Formula	Space group	Case	Method	Remark	Donor level (1+/0) above Ev [eV]
tetragonal Bi2ErO4Cl	P4/mmm, #123	point defect Zr_Er	ML-HSE	further charges may be stable; 4f levels left out	2.5
PuO2	P21/c	O vacancy	ML-DD-RSH-CAM	further charges may be stable	3.1
orthorhombic Zr2GeN4	P212121, #19	point defect S_N	ML-r2SCAN with HSE06 band edges	further charges may be stable	2.6
cubic SnAlLi	F-43m, #216	point defect Sn_Al	ML-HSE	further charges may be stable	0.3